Neural-network predictions for materials that may not exist:

trigonal CaZn2As2 [P-3m1], Zn_As center by ML-hybrid DFT (HSE06) (remark: further charges may be stable) -> donor level (+/0) above Ev 0.4 eV
cubic Zn4OS3 [P-43m], Zn_i diffusion, ion charge: 2, path: the easiest by ML-r²SCAN on a learned potential's paths -> activation barrier for hopping 0.6 eV
monoclinic Cu2ZnIn2S5 (30-1) [C2] by ML-DFT (r2SCAN) -> E_surf 0.6 J/m²
hexagonal BeO (10-10) deposited on cubic C (110), fit 3 by ML-r²SCAN+rVV10 (remark: this method failed a lab check) -> work of separation 1.0 J/m²
orthorhombic MgCuScTe3 (130) [Cmcm], from the bulk band edges by ML-hybrid DFT (HSE06) -> ionization potential (IP) 4.7 eV
a-Al2O3–Cr3Sc interface by ML-DFT (r2SCAN) (remark: a learned potential made the glass; this method failed a lab check) -> effective gate work function φm,eff 3.5 eV
tetragonal RaHfN2 [P4/nmm] by ML-r²SCAN+rVV10 -> heat of formation -1.5 eV per atom
Fe–W–Co glass (65 at.% Fe, 18 at.% W and 17 at.% Co) by ML-DFT (r2SCAN) (remark: a learned potential made the glass) -> mass density 10.6 g/cm3
monolayer GeSe on Au(110) by ML-r²SCAN+rVV10 with HSE06 band edges (remark: this method failed a lab check) -> n-type Schottky barrier 0.9 eV
TiSi on O-terminated diamond(110) by ML-r²SCAN with HSE06 band edges (remark: this method failed a lab check) -> n-type Schottky barrier 3.2 eV
cubic ScAl3As4 [P-43m], Mg_Al center by an ML model of the study of a defect (r²SCAN, against HSE06's band edges, with one trapped carrier's self-interaction removed) (remark: further charges may be stable) -> defect formation energy for a midgap Fermi level, minimized over the allowed atomic chemical potentials 0.4 eV
cubic LaRu2 (100)/cubic CuI (100) Schottky contact by ML-r²SCAN+rVV10 with HSE06 band edges (remark: this method failed a lab check) -> n-type Schottky barrier 1.4 eV
ZrNb3B4 [R-3m], (11-20) surface by ML-RPBE -> DFT-RPBE adsorption energy E_ads of S -2.9 eV
Ti(SeO4)2 [Pnma] by ML-DFT (r2SCAN) -> ε(0) 17
interface between TiB and GaN (000-1) by ML-DFT (r2SCAN) -> interface energy -0.1 J/m²
α-GaF3 (0001)/columbite-type CaNb2O6 (100) heterojunction by ML-r²SCAN+rVV10 with HSE06 band edges -> Ev(film) - Ev(substrate) -3.9 eV
cubic ordered Ni3Ge0.5Si0.5 [Fm-3m] by ML-DFT (r2SCAN) -> compression modulus 230 GPa
BaAg2O2 [I41/amd], (110) surface by ML-r²SCAN+rVV10 -> E_surf 0.9 J/m²
amorphous Lu0.9Ca0.1O1.45 on Si by ML-r²SCAN with hybrid band edges (remark: a learned potential made the glass; this method failed a lab check) -> electron barrier height 1.6 eV
TaN (100)–1L-SnO interface by ML-r²SCAN+rVV10 with HSE06 band edges (remark: this method failed a lab check) -> n-type Schottky barrier 1.5 eV
orthorhombic MgCd2Te3 [Imm2] by ML-hybrid DFT (HSE06) -> predicted bandgap 2.1 eV
trigonal K2Zr(OH)6 [P-3] by ML-r²SCAN+rVV10 -> hole mass 6 m_0
amorphous Ge30Ga12Si13S45 by an ML model of a learned potential -> mass density 3.2 g/cm3
Y6MnSn2 [R-3m], (01-12) surface by ML-DFT (r2SCAN) -> vacuum work function 3.1 eV
CaF2-type NiSi2 (111)/trigonal MgO2H2 (0001) Schottky contact by ML-r²SCAN+rVV10 with HSE06 band edges (remark: this method failed a lab check) -> n-type Schottky barrier 4.7 eV
monoclinic Co5SiGeRh3 [P2_1] by ML-DFT (r2SCAN) -> plasma energy ħω_p 2.9 eV
amorphous Si-Mg-O-N (cation ratio Si:Mg = 87:13, N/(N+O) = 0.4) by ML-r²SCAN with HSE06's shift (remark: a learned potential made the glass; this method failed a lab check) -> predicted band gap energy by the Tauc method 5.3 eV
orthorhombic Fr2Ag2TiTe4 [C222] by ML-r²SCAN+rVV10 -> predicted bandgap 1.2 eV
orthorhombic YTa3V3W7 [Amm2] by ML-DFT (r2SCAN) -> compression modulus 222 GPa
rhombohedral Zr7C6 [R-3] by ML-DFT (r2SCAN) -> intrinsic resistivity at 300 K 31 micro-ohm cm
GeSrRh5CuAu4In20 [Cm], (100) surface by ML-BEEF-vdW, on RPBE's structures -> ΔE_ads of H* (DFT, BEEF-vdW) -0.1 eV
Ru host with Tc solute at T = 550 K by ML-DFT (r2SCAN) -> Gibbs free energy of grain boundary segregation -0.1 eV